Surrogate-model predictions for real and hypothetical materials (not calculations):

When Mg17In9Cu6Rh9 intermetallic in I-4m2 is calculated with ML-r²SCAN, the plasma frequency is 4.00 eV.
When ZrRu4Al in F-43m is calculated with ML-r²SCAN, the plasma frequency is 3.92 eV.